Estimates, from a fitted model

For each compound: ML-estimated formation enthalpy [eV atom⁻¹]; ML-estimated mean atomic volume [Å³]
Pb2Pu = -0.43 28
U1.53Ti1.47B6 = -0.85 10.2
protactinium monocarbide (PaC) = -0.67 17.0
PuH2 = -0.61 12.6
Np2O3 = -3.44 14.8
Si3Th = -0.49 18.6
GeNp3 = -0.34 22
AmTe2 = -1.28 30
U0.57Ti2.43O6 = -3.37 11.3
Na4O10TiU2 = -2.92 13.5
Ca2UO6 = -3.25 13.7
K4S5Th = -1.67 29
GeH4O10U2 = -2.24 12.8
Br4Co2I4Th = -0.99 34
PuBaS3 (Pnma) = -2.15 26
Ac2AsClH2 = -1.49 22
Cl11PaPd3 = -1.18 26
strontium plutonate (SrPuO3) = -3.45 15.5
AlHO8Sr3U = -3.16 13.8
Eu6UO12 = -3.51 14.6
PuWSe6 = -0.74 25
Cd3Pu = -0.25 23
Co4EuPu4 = -0.18 19.9
I5Pa = -1.01 43
FeS4U = -1.12 20
Br6Cs2NaPu = -2.05 37
AcBr3Cd3Cl9Rb3 = -1.88 31
Fe2S11Se3U = -0.47 24
Co2Th (Fd-3m, cubic) = -0.25 16.4
U2P2O11 = -2.92 15.4